# Surrogate-model predictions for known or invented materials (not simulated directly)

ML-DFT-r2SCAN run on V6Ga2Sb (P-62m) finished: shear modulus μ = 64 GPa
ML-DFT-r2SCAN run on YHf4N6 (Cmcm) finished: shear modulus μ = 141 GPa
ML-r2SCAN+U run on Cr2SiO4 (Fddd, no. 70) finished: shear modulus μ = 62 GPa
ML-r2SCAN+U run on Ni2TiSnO6 (R3) finished: shear modulus μ = 90 GPa